the In0.5Ga0.5As0.4375P0.5625–In0.125Al0.875As0.375Sb0.625 heterointerface on a (110) InAs substrate was studied in ML-HSE06 with spin–orbit coupling (remark: this method failed a lab check), where its electron barrier from In0.5Ga0.5As0.4375P0.5625 into In0.125Al0.875As0.375Sb0.625 equals 1.19 eV. Within ML-r²SCAN, Al2CaSiO3N2 in P212121 is found to have a mh of 5.5 m0. Within ML-r²SCAN+rVV10, amorphous Sb43Ge26Se31 (remark: a learned potential made the glass) is found to have a tensile modulus of 31.5 GPa. Within ML-r²SCAN, amorphous silicon scandium strontium titanium oxynitride (Si0.41Sc0.27Sr0.27Ti0.05O1.324N0.181) (remark: a learned potential made the glass) is found to have a per-atom formation energy of -3.05 eV atom⁻¹.